compound, symmetry, functional, remark, estimated energy gap [eV]
HgBi₄CrV₁₀, I422, ML-r2SCAN, -, 0.00
Bi₃GaHf₂Sm, I4/mmm, ML-r2SCAN, 4f levels left out, 0.00
Cr₅VTa₂Ti, Imm2, ML-r2SCAN, -, 0.00
Ca₃BaSe₄, P4/mmm, ML-r2SCAN+rVV10, -, 2.19